Surrogate-model predictions

crystal, symmetry, case, functional, result
orthorhombic NiSi, -, diffusion of the In_Si-V_Si complex, ML-predicted r2SCAN, migration barrier 2.02 eV
HfO2, Pca21, Cu on Hf's site next to Lu on Hf's site, surrogate HSE06, binding energy Eb (positive = bound) for Cu_Hf′′′ + Lu_Hf′ ⇌ (Cu_Hf–Lu_Hf)′′′′ -0.28 eV